A fitted model's guesses for materials that may not exist.

[ML-r2SCAN+U and HSE06] monoclinic PbZn16Ti7O32 (C2/m, #12): refractive index = 2.12
[ML-r2SCANh, of the electrons alone, at long wavelengths] tetragonal Si5O4Se6 (P4_2/m, #84): refractive index = 1.86
[ML-HSE06 hybrid DFT] monoclinic strontium magnesium tungstate (Sr2MgWO6) (P2_1/c, #14): refractive index = 1.96
[ML-r2SCAN and r2SCAN+rVV10] monoclinic Bi2ZnSe4 (P2_1/c, #14): refractive index = 3.43
[ML-r2SCAN and HSE06] tetragonal Ca2SmCu2TaO8 (P4/mmm, #123): refractive index = 2.13
[ML-HSE06 hybrid DFT] tetragonal lanthanum oxyfluoride (LaOF) (P4/n, #85): refractive index = 1.79
[ML-HSE06 hybrid DFT] trigonal Ra2SrSi6O12N2 (P-3, #147): refractive index = 1.69
[ML-r2SCAN meta-GGA] Lu4Hf3O12 (P-1): refractive index = 2.03
[ML-r2SCAN, of the electrons alone, at long wavelengths] monoclinic potassium magnesium vanadate (KMgVO4) (P2_1, #4): refractive index = 1.629
[ML-r2SCAN, of the electrons alone, at long wavelengths] monoclinic lanthanum stannate (La2Sn2O7) (P2_1, #4): refractive index = 2.05
[ML-HSE06 hybrid DFT] tetragonal CaNaBiF6 (P4_2nm, #102): refractive index = 1.474
[ML-HSE06 hybrid DFT] orthorhombic As2SeO6 (Cmce, #64): refractive index = 1.95
[ML-r2SCAN meta-GGA] cubic Mg4Al6O12S (I-43m, #217): refractive index = 1.606
[ML-r2SCAN meta-GGA] hexagonal CuScOS (P-6c2, #188): refractive index = 2.79
[ML-r2SCAN and HSE06] Li3Nb3TeO12 (R3): refractive index = 2.14
[ML-HSE06 hybrid DFT] orthorhombic PtZrO3 (Amm2, #38): refractive index = 2.42
[ML-r2SCAN meta-GGA] tetragonal Ba5In2O8 (I4/mmm, #139): refractive index = 2.03
[ML-r2SCAN and r2SCAN+rVV10] monoclinic ordered Sr0.5Ca0.5Bi2Te4 (P2_1, #4): refractive index = 4.01
[ML-r2SCAN meta-GGA] SnZn2S4 (I41/a): refractive index = 2.43
[ML-HSE06 hybrid DFT] LiYIn2Cl6 (P21/c): refractive index = 1.93
[ML-HSE06 hybrid DFT] rhombohedral SrCo(SO4)2 (R-3, #148): refractive index = 1.67
[ML-r2SCAN+U and HSE06] cubic LiCo4AlO8 (F-43m, #216): refractive index = 2.18
[ML-r2SCAN and r2SCAN+rVV10] triclinic NiInGaTe3Se (P1, #1): refractive index = 3.39
[ML-r2SCAN meta-GGA] monoclinic Ca3InGaN4 (C2/c, #15): refractive index = 2.46